Rough figures, taken from calculations and perturbed at random.

As for F(O)–Ga(Hf) in ZrHfO4 (Pc, an ordered alloy), the binding energy Eb (F(O)^+1 + Ga(Hf)^0 -> (F(O)-Ga(Hf))^+1, isolated defects minus complex) with approximate r2SCAN comes out at about -0.21 eV.
For Zr on Hf's site next to a vacancy of O in monoclinic HfO2 (P21/c), the binding energy Eb (Zr(Hf)^0 + V(O)^-1 -> (Zr(Hf)-V(O))^-1, isolated defects minus complex) expected from approximate r2SCAN is -0.3 eV.
Question: For Mg on Sc's site next to a vacancy of Sc in cubic Sc2O3 (Ia-3) (remark: the host may rearrange around v_Sc(+1)), what is the binding energy Eb (Mg(Sc)^-1 + V(Sc)^+1 -> (Mg(Sc)-V(Sc))^0, isolated defects minus complex) in approximate r2SCAN? Answer: about 0.42 eV.
In approximate HSE06, the binding energy Eb (H(i)^-1 + H(i)^+1 -> (H(i)-H(i))^0, isolated defects minus complex) associated with interstitial H next to interstitial H in zinc-blende SiGe (F-43m, an ordered alloy) is 1.94 eV.
Q: What is the approximate HSE06 binding energy Eb (O(i)^0 + O(i)^0 -> (O(i)-O(i))^0, isolated defects minus complex) for interstitial O next to interstitial O in beta-Ga2O3 (C2/m)? A: about 0.42 eV.
Applied to Al(Hf)–Ta(Hf) in o-HfO2 (Pca2_1) (remark: some electrons of Al_Hf–Ta_Hf(-3) may be the host's own), approximate HSE06 gives the binding energy Eb (Al(Hf)^-1 + Ta(Hf)^-2 -> (Al(Hf)-Ta(Hf))^-3, isolated defects minus complex) as about 0.0 eV.
As for Ga(Sn)–Ga(Sn) in alpha-SnO, the binding energy Eb (Fermi level at the conduction band minimum, isolated defects minus complex) with approximate HSE06 comes out at -0.39 eV.
If approximate HSE06 is used for V(O)–V(O) in monoclinic HfO2, the resulting binding energy Eb (V(O)^-2 + V(O)^-1 -> (V(O)-V(O))^-3, isolated defects minus complex) is about 0.66 eV.
The binding energy Eb (S(N)^+1 + N(i)^+3 -> (S(N)-N(i))^+4, isolated defects minus complex) that approximate HSE06 assigns to S on N's site next to interstitial N in wurtzite GaN (P63mc) (remark: S_N–N_i(+4) has rearranged away from the named sites; S_N–N_i(+4) may not be converged) is about -2.38 eV.
The approximate r2SCAN functional places the binding energy Eb (La(Ca)^+1 + H(i)^+1 -> (La(Ca)-H(i))^+2, isolated defects minus complex) for La on Ca's site next to interstitial H in CaF2 (Fm-3m) (remark: La_Ca–H_i(+2) is lower with its parts further apart) at -1.2 eV.
The approximate r2SCAN value of the binding energy Eb (F(C)^+2 + Sc(Si)^-1 -> (F(C)-Sc(Si))^+1, isolated defects minus complex) for F(C)–Sc(Si) in 4H-SiC is about 3.15 eV.
Our approximate HSE06 estimate of the binding energy Eb (Si(Sb)^-1 + V(Sb)^+1 + 2 h⁺ -> (Si(Sb)-V(Sb))^+2, isolated defects minus complex) for Si on Sb's site next to a vacancy of Sb in zinc-blende GaSb (F-43m) (remark: Si_Sb–v_Sb can rearrange into a lower defect; v_Sb can rearrange into a lower defect) is 0.2 eV.
Q: What is the approximate PBE0 binding energy Eb (In(Hf)^-1 + Ta(Hf)^-1 -> (In(Hf)-Ta(Hf))^-2, isolated defects minus complex) for In(Hf)–Ta(Hf) in monoclinic HfO2 (P2_1/c)? A: about -0.5 eV.
For reference, the approximate HSE06 binding energy Eb (Fermi level in the middle of the gap, isolated defects minus complex) for W on Mo's site next to a vacancy of S in 2H-MoS2 (P63/mmc) is about 0.1 eV.
With the approximate PBE0 functional, the binding energy Eb (Li(Al)^+1 + Mg(Al)^0 -> (Li(Al)-Mg(Al))^+1, isolated defects minus complex) for Li(Al)–Mg(Al) in wurtzite AlN works out to about 0.0 eV.
The entry for Ga(Ge)–O(i) in diamond-cubic Ge records the approximate HSE06 binding energy Eb (Ga(Ge)^-1 + O(i)^0 -> (Ga(Ge)-O(i))^-1, isolated defects minus complex) as about 0.38 eV.
Turning to Al(Si)–P(Si) in sinoite (Si2N2O), the approximate HSE06 binding energy Eb (Al(Si)^0 + P(Si)^+1 -> (Al(Si)-P(Si))^+1, isolated defects minus complex) amounts to about 0.38 eV.
